Values estimated by a neural network for materials that may not exist:

Rh(001)–Ta-terminated TaN(0001) (ε-TaN type) interface / ML-r2SCAN+rVV10 (remark: this method failed a lab check) / separation work: 6.59 J/m²
Re(0001)–HfO2(001) (tetragonal zirconia type) interface / ML-r2SCAN+rVV10 (remark: this method failed a lab check) / separation work: 1.56 J/m²
Sc(0001)–TaN(001) (rock salt type) interface / ML-r2SCAN+rVV10 (remark: this method failed a lab check) / separation work: 3.44 J/m²
Sr(001)–fluorite-structured CoSi2(110) interface / ML-r2SCAN+rVV10 (remark: this method failed a lab check) / separation work: 2.16 J/m²
K(110)–SiO2(100) (rutile type) interface / ML-r2SCAN+rVV10 (remark: this method failed a lab check) / separation work: 0.29 J/m²
Cr(110)–C40-structured NbSi2(0001) interface / ML-r2SCAN+rVV10 (remark: this method failed a lab check) / separation work: 4.43 J/m²
Ni(001) on TiSi(110) (FeB structure) / ML-r2SCAN+rVV10 (remark: this method failed a lab check) / separation work: 4.09 J/m²
Zn(0001)–molybdenum disilicide-structured WSi2(110) interface / ML-r2SCAN+rVV10 (remark: this method failed a lab check) / separation work: 2.02 J/m²
Pd(001)–TaN-terminated ε-Fe2N-structured Ta2N(10−11) interface / ML-r2SCAN+rVV10 (remark: this method failed a lab check) / separation work: 3.69 J/m²
Ca(001)–Y-terminated aluminium diboride-structured YB2(0001) interface / ML-r2SCAN+rVV10 (remark: this method failed a lab check) / separation work: 1.34 J/m²
Ca(001)–orthorhombic perovskite-structured CaSnO3(001) interface / ML-r2SCAN+rVV10 (remark: this method failed a lab check) / separation work: 2.98 J/m²
CuZn(110)–ThH2-structured Pt2Si(100) interface / ML-r2SCAN+rVV10 (remark: this method failed a lab check) / separation work: 3.01 J/m²